Compound & Space group & System & Theory & Remark & Result \\
\hline
Ta3V6Hg2B16 & Immm & - & ML-r2SCAN & - & bulk elastic modulus 216 GPa \\
monolayer SnSe2 on Sc(10-10) & - & - & ML-r²SCAN+rVV10 & - & unrelaxed separation energy per unit area 7.66 J m-2 \\
silver diboride (AgB2) & R-3m & - & ML-r2SCAN & - & bulk elastic modulus 164 GPa \\
Ca2ScSb & Amm2 & - & ML-HSE06 & - & predicted energy band gap 0.00 eV \\
Sc3Cr3Se2S4 & Fmm2 & - & ML-r²SCAN+rVV10 & without LO-TO splitting & highest-frequency Γ mode without LO–TO splitting 341 cm⁻¹ \\
InAlIrO6 & P-31c & (10-11)-oriented surface & ML-r²SCAN+rVV10 & - & IP 6.62 eV \\
calcium telluride (CaTe) & Fm-3m & (111)-oriented surface, from the bulk band edges & ML-HSE06 & - & IP 4.34 eV \\
SrLa7Mg16Ag4Ir4 & R-3m & - & ML-r2SCAN & - & ω_p 2.48 eV \\
Ca10Ge6F & I-42m & - & ML-HSE06 & - & predicted energy band gap 0.00 eV \\
stack of two LaGeI monolayers & - & - & ML-r²SCAN+rVV10 & this method failed a lab check & work of separation W_sep 0.230 J m-2 \\
Ba2VO2F5 & P-1 & (110) surface & ML-r²SCAN+rVV10 & - & surface energy σ 0.49 J m-2 \\
Co2RhPt2 & P4/m & - & ML-r2SCAN & - & rigidity modulus 100 GPa \\
lithium niobate (LiNbO3) & R3c & point defect V_O & ML-DD-RSH-CAM & further charges may be stable & (-1/0) CTL above the VBM 5.26 eV \\
amorphous Sb40In14Te46 & - & - & ML-r²SCAN with HSE06's shift & a learned potential made the glass; this method failed a lab check & predicted Tauc gap 0.42 eV \\
ScHfAl6 & P4/mmm & (113)-oriented surface & ML-r2SCAN & - & surface energy σ 1.56 J m-2 \\
β-(Al0.375Ga0.625)2O3/β-(Al0.75In0.25)2O3 heterojunction, (001) orientation, at the in-plane lattice constant of β-Ga2O3 & - & - & an ML model of a dielectric-dependent hybrid + SOC & this method failed a lab check & CBO (second layer − the first layer) 0.18 eV \\
SrLuCuSe2S & P31m & - & ML-HSE06, on the structure from r²SCAN & - & ε_∞ (HSE06) 6.18 \\
Mn2TeS6 & P-1 & - & ML-r²SCAN+rVV10 & - & bulk elastic modulus 29.5 GPa \\
Th3ZrNi4 & Pmm2 & - & ML-r2SCAN & - & rigidity modulus 22.0 GPa \\
C8H9ClO2 & Pnma & - & ML-r²SCAN+rVV10 & - & rigidity modulus 5.4 GPa \\
Cmmm Nb5B6 (010) with a R-3m PdCoO2 (0001) overlayer & - & - & ML-r²SCAN+rVV10 & this method failed a lab check & W_sep 6.01 J m-2 \\
monolayer HfSe2/Pd (100) & - & - & ML-r²SCAN+rVV10 with HSE06 band edges & this method failed a lab check & Schottky barrier to the conduction band 0.39 eV \\
Li2HfF6 & P42/mnm & - & ML-r2SCAN & - & static k value 7.9 \\
Li9Mn10O20 & P-1 & - & ML-r2SCAN & - & isotopically pure average lattice thermal conductivity at 300 K (r2SCAN, BTE) 4.5 W m-1 K-1 \\